Estimates from a network trained on simulations for known or invented materials.

| Crystal | Symmetry | Case | Functional | Remark | Result |
|---|---|---|---|---|---|
| monoclinic Si3As2Se3 | P21 | - | ML-r²SCAN+rVV10 | - | hole effective mass 1.03 mₑ |
| Sr4Ni | Fdd2 | - | ML-r2SCAN | - | formation energy from the elements 0.04 eV per atom |
| CrRh3S4 | P-43m | - | ML-r2SCAN | - | plasma energy 2.16 eV |
| amorphous Si86Ti7Mg7 oxide | - | - | an ML model of a learned potential | - | dens. 2.23 g/cm³ |
| monoclinic SrCrSeO6 | C2 | - | ML-DD-RSH-CAM with spin-orbit coupling | - | predicted band-gap energy 4.26 eV |
| tetragonal barium ditelluride | I4/mcm | interstitial barium (Ba_i) diffusion, ion charge: 2, path: the easiest | ML-r²SCAN+rVV10 on a learned potential's paths | - | migration barrier 0.15 eV |
| Pt3SnBi2 | P63/mmc | neutral Pt vacancy, Pt-rich | ML-r²SCAN+rVV10 | - | E_form 0.69 eV |
| amorphous ZrO2 with a crystalline Mo3OsC4 overlayer | - | - | ML-r2SCAN | a learned potential made the glass; this method failed a lab check | EWF 4.26 eV |
| amorphous arsenic-tellurium-sulfur (39 at.% As, 40 at.% Te and 21 at.% S) | - | - | ML-r²SCAN+rVV10 | a learned potential made the glass | formation energy 0.06 eV per atom |
| gold | - | isolated Ba impurity | ML-r2SCAN | - | heat of solution with respect to the pure elemental solute -0.27 eV |
| orthorhombic CaMnO3 (010)/orthorhombic SrSnO3 (010) | - | - | ML-r²SCAN+rVV10 | this method failed a lab check | work of interfacial separation 3.25 J/m2 |
| cubic RbCoHfS3 | I23 | - | ML-r²SCAN+rVV10 | - | αV/3 at 300 K 15.1 ppm/°C |
| monoclinic Ba6Nb2SiCl6O10 | C2/c | - | ML-r2SCAN | - | bulk elastic modulus 56 GPa |
| triclinic C4H2Cl2O3 | P-1 | - | ML-r²SCAN and r²SCAN+rVV10 | - | electronic dielectric constant 2.72 |
| trigonal AgRuTeO6 | P-31c | oxygen diffusion via vacancies, ion charge: -2, path: the easiest | ML-r²SCAN on a learned potential's paths | - | migration barrier 1.05 eV |
| cubic BaMoO3 (100)/cubic SrSe (100) | - | - | ML-r²SCAN+rVV10 | this method failed a lab check | work of interfacial separation 1.04 J/m2 |
| tetragonal Sr2Au3In4Sn | P-4m2 | (Au_Sr + Sr_Au) defect complex, charge: 0 | ML-r2SCAN | - | close anti-site pair energy 2.16 eV |
| LaMo2SbO9 | C2/c | W on Sb's site | an ML model of the study of a defect (r²SCAN, against HSE06's band edges) | further charges may be stable | E_form (mid-gap Fermi level, growth conditions favoring the defect) 1.82 eV |
| hexagonal Pd2MoTe4S2 | P-6m2 | - | ML-HSE06 | - | predicted band-gap energy 0.00 eV |
| tetragonal CuAu2TaSe4(001) slab | P-42m | - | ML-r2SCAN | - | surface energy σ 0.34 J/m2 |
| orthorhombic Ba5Sn2P6(211) slab | Pbam | from the bulk band edges | ML-r²SCAN+rVV10 | - | valence band maximum below the vacuum level 2.88 eV |
| orthorhombic CaZr2TeO8 | Cmmm | lanthanum-on-calcium substitution (La_Ca), at the chemical potential limit most favorable to the defect | ML-r²SCAN with HSE06 band edges | further charges may be stable | midgap formation energy 0.09 eV |
| MoSi2 (110)–single-layer GeS interface | - | - | ML-r²SCAN+rVV10 | - | energy per unit area to separate the interface into unrelaxed slabs 1.44 J/m2 |
| monoclinic Cs4Cd2GaVSe8 | C2 | - | ML-r²SCAN+rVV10 | without LO-TO splitting | maximum zone-center phonon frequency (no LO-TO splitting) 335 cm-1 |